Surrogate-model predictions for real and hypothetical materials.

We ran ML-r2SCAN+rVV10 with HSE06 band edges on nitrogen at the oxygen position (N(O)) in TeSe3O (P1, #1) (at the chemical potential limit most favorable to the defect) (remark: further charges may be stable) and found that its defect formation energy at mid-gap is 2.21 eV.

When aluminum at the beryllium position (Al(Be)) in Be4Te3Se (P-4m2, #115) is calculated with ML-HSE06 (remark: further charges may be stable), the (+1/0) CTL above the VBM is 2.43 eV.